TiSiO4 [F-43m], N_i center / ML-r²SCAN with HSE06 band edges (remark: further charges may be stable) / E(+1/0) - E_VBM: 1.9 eV
TiMg6O8 [Fm-3m], S_O center / ML-hybrid DFT (HSE06) (remark: further charges may be stable) / E(+1/0) - E_VBM: 1.2 eV
HfBaSiO5 [P-1], Si_Hf center / ML-DD-RSH-CAM (remark: further charges may be stable) / E(+1/0) - E_VBM: 2.2 eV
Ga2MgSiN4 [I-42m], P_Si center / ML-hybrid DFT (HSE06) (remark: further charges may be stable) / E(+1/0) - E_VBM: 4.2 eV
BiInS3 [Pnma], F on S's site / ML-hybrid DFT (HSE06) (remark: further charges may be stable) / E(+1/0) - E_VBM: 2.2 eV
BaSe [Fm-3m], V_Se center / ML-hybrid DFT (HSE06) (remark: further charges may be stable) / E(+1/0) - E_VBM: 2.7 eV
SnZn2O4 [Imma], As_Sn center / ML-r²SCAN with HSE06 band edges (remark: further charges may be stable) / E(+1/0) - E_VBM: 2.7 eV
In2S3 [R-3c], Cl on S's site / ML-r²SCAN with HSE06 band edges (remark: further charges may be stable) / E(+1/0) - E_VBM: 1.4 eV